# Estimates from a network trained on simulations for real and hypothetical materials (not first-principles results)

We ran ML-r²SCAN+rVV10 on amorphous 71HfO2·16ZrO2·13SiO2 (remark: a learned potential made the glass) and found that its density is 7.93 g/cm³.
When amorphous 48B2O3·34Al2O3·18P2O5 is calculated with ML-r²SCAN+rVV10 (remark: a learned potential made the glass), the density is 2.25 g/cm³.
When a-In10Si23Se67 is calculated with ML-r²SCAN+rVV10 (remark: a learned potential made the glass), the density is 3.83 g/cm³.
We ran ML-r²SCAN+rVV10 on amorphous Ge7Si4Te89 (remark: a learned potential made the glass) and found that its density is 5.48 g/cm³.
We ran ML-r²SCAN+rVV10 on a-Sb52Te20S28 (remark: a learned potential made the glass) and found that its density is 5.22 g/cm³.
When amorphous 67ZnO·24.9SnO2·8.1Al2O3 is calculated with ML-r²SCAN+rVV10 (remark: a learned potential made the glass), the density is 5.57 g/cm³.
We ran ML-r²SCAN+rVV10 on amorphous 86TiO2·14PbO (remark: a learned potential made the glass) and found that its density is 4.77 g/cm³.
When amorphous Nb55Hf38Sb7 oxide is calculated with ML-r²SCAN+rVV10 (remark: a learned potential made the glass), the density is 6.05 g/cm³.